Machine-learning estimates, not calculations

formula & theory & remark & result \\
\hline
Bi(0001)/LaMg3(111) & surrogate r2SCAN+rVV10 & - & separation work 1.52 J m⁻² \\
ScSb(100)/TiRu(110) & surrogate r2SCAN+rVV10 & - & separation work 2.67 J m⁻² \\
Pm-3m NbRh3(110) on P63/mmc Ta4AlC3(0001) & surrogate r2SCAN+rVV10 & - & separation work 5.47 J m⁻² \\
Pmmn Cu3Al(001) on P-3m1 CaZn2P2(10-11) & surrogate r2SCAN+rVV10 & this method failed a lab check: work of separation & separation work 1.32 J m⁻² \\
WC(10-10)/ZrGe(110) & surrogate r2SCAN+rVV10 & - & separation work 2.89 J m⁻² \\
hexagonal C(0001)/YAg(110) & surrogate r2SCAN+rVV10 & - & separation work 0.81 J m⁻² \\
TiN(001) on top of N-ended MoN(11−20) (δ-MoN structure) & surrogate r2SCAN+rVV10 & this method has passed no lab check, and failed one on pairs that react & ideal work of separation (W_sep) 1.65 J m⁻² \\
Pm-3m CsPbF3(100) on Fd-3m MgIn2S4(100) & surrogate r2SCAN+rVV10 & - & separation work 0.51 J m⁻² \\
NdZn(111)/Sc3InN(100) & surrogate r2SCAN+rVV10 & - & separation work 2.31 J m⁻² \\
TiSe2(0001)/BaSiO3(001) & surrogate r2SCAN+rVV10 & this method failed a lab check: work of separation & separation work 0.32 J m⁻² \\
P21/c SrNb2O6(011) on P21/c Ba2Bi2O5(100) & surrogate r2SCAN+rVV10 & - & separation work 0.77 J m⁻² \\
Pm-3m HoHg(100) on I-42m Cu2HgGeS4(110) & surrogate r2SCAN+rVV10 & this method failed a lab check: work of separation & separation work 3.35 J m⁻² \\
AuSn4(110)/BaMg2Sb2(10-11) & surrogate r2SCAN+rVV10 & this method failed a lab check: work of separation & separation work 0.71 J m⁻² \\
P63/mmc Cr2AlC(0001) on P-3m1 BaMg2Sb2(0001) & surrogate r2SCAN+rVV10 & this method failed a lab check: work of separation & separation work 2.22 J m⁻² \\
ferroelectric orthorhombic HfO2(110)/Cu2SiS3(010) & surrogate r2SCAN+rVV10 & - & separation work 1.7 J m⁻² \\
BaSiN2(010)/Cu3NbS4(110) & surrogate r2SCAN+rVV10 & - & separation work 0.94 J m⁻² \\